{"formula": "MgSiN2", "sg": "Pna21", "case": "Li substitutional on Mg", "xc": "ML-HSE06", "remark": "further charges may be stable", "charge-state transition level (0/-1) referenced to the VBM [eV]": 0.71}